Estimates for ideal, clean interfaces

When I41/amd Sn(101) on R-3m SrUO4(01-12) is calculated with surrogate r2SCAN+rVV10 (remark: this method failed a lab check: work of separation), the work of interfacial separation is 0.9 J/m².
When a rhombohedral NaYS₂(10-14)/cubic CsPbF₃(110) junction is calculated with surrogate r2SCAN+rVV10, the work of interfacial separation is 0.77 J/m².
When a tetragonal Fe₂B(211)/monoclinic NbTe₂(20-1) junction is calculated with surrogate r2SCAN+rVV10, the work of interfacial separation is 1.13 J/m².
When Cmcm CrB(111) on P63/mmc RhTe(10-11) is calculated with surrogate r2SCAN+rVV10, the work of interfacial separation is 2.63 J/m².
We ran surrogate r2SCAN+rVV10 on a cubic PtAl(110)/tetragonal Nb₅Si₃(100) junction and found that its work of interfacial separation is 3.76 J/m².
We ran surrogate r2SCAN+rVV10 on a tetragonal Cr₅B₃(001)/L21 Co₂MnAl(100) junction and found that its work of interfacial separation is 6.25 J/m².
When an orthorhombic Pd₇Se₄(010)/AlB2-type ThNi₂(0001) junction is calculated with surrogate r2SCAN+rVV10, the work of interfacial separation is 3.26 J/m².
When F-43m CdS(111)B on P-3m1 Li2CeP2(0001) is calculated with surrogate r2SCAN+rVV10, the work of interfacial separation is 1.08 J/m².